{"compound": "amorphous Si28.9Ta5.1O56.7N9.2", "method": "ML-HSE", "remark": "a learned potential made the glass", "estimated gap with tail states [eV]": 3.8}
{"compound": "amorphous Si58Ti24Al18 oxide", "method": "ML-r²SCAN", "remark": "a learned potential made the glass", "estimated gap with tail states [eV]": 3.2}
{"compound": "amorphous Al51Y33S16 oxide", "method": "ML-HSE", "remark": "a learned potential made the glass", "estimated gap with tail states [eV]": 5.5}
{"compound": "amorphous aluminum-arsenic-antimony-selenium (7 at.% Al, 10 at.% As, 9 at.% Sb and 74 at.% Se)", "method": "ML-HSE", "remark": "a learned potential made the glass", "estimated gap without tail states [eV]": 1.9}
{"compound": "amorphous germanium-antimony-tellurium-sulfur (13 at.% Ge, 22 at.% Sb, 55 at.% Te and 10 at.% S)", "method": "ML-r2SCAN+D3", "remark": "a learned potential made the glass", "estimated gap without tail states [eV]": 1.1}
{"compound": "amorphous Mg24.7Si8.1La6Ti3.8O57.4", "method": "ML-r²SCAN", "remark": "a learned potential made the glass", "estimated gap with tail states [eV]": 3.6}
{"compound": "amorphous germanium-silicon-arsenic-selenium (4 at.% Ge, 12 at.% Si, 6 at.% As and 78 at.% Se)", "method": "ML-r2SCAN+D3", "remark": "a learned potential made the glass", "estimated gap without tail states [eV]": 1.8}
{"compound": "amorphous Si74Ta15Ti11 oxynitride with 36% N", "method": "ML-r²SCAN", "remark": "a learned potential made the glass", "estimated gap with tail states [eV]": 2.1}
{"compound": "amorphous germanium-antimony-tellurium (30 at.% Ge, 18 at.% Sb and 52 at.% Te)", "method": "ML-r2SCAN+D3", "remark": "a learned potential made the glass", "estimated gap without tail states [eV]": 0.9}
{"compound": "amorphous Si17Se53Te30", "method": "ML-HSE", "remark": "a learned potential made the glass", "estimated gap without tail states [eV]": 1.9}
{"compound": "amorphous arsenic-selenium (17 at.% As and 83 at.% Se)", "method": "ML-r2SCAN+D3", "remark": "a learned potential made the glass", "estimated gap without tail states [eV]": 1.6}
{"compound": "amorphous Si27.2Ta6.4O58.4N8", "method": "ML-r²SCAN", "remark": "a learned potential made the glass", "estimated gap with tail states [eV]": 2.9}
{"compound": "amorphous La50Si43Mg7 oxide", "method": "ML-HSE", "remark": "a learned potential made the glass", "estimated gap with tail states [eV]": 5.6}
{"compound": "amorphous Si16.5Mg13.4La9.4O60.6", "method": "ML-HSE", "remark": "a learned potential made the glass", "estimated gap with tail states [eV]": 5.6}
{"compound": "amorphous Si78Ta16La6 oxide", "method": "ML-HSE", "remark": "a learned potential made the glass", "estimated gap with tail states [eV]": 5.4}
{"compound": "amorphous Si22.4Al14.3Sr4.1O37.3N21.9", "method": "ML-HSE", "remark": "a learned potential made the glass", "estimated gap with tail states [eV]": 4.4}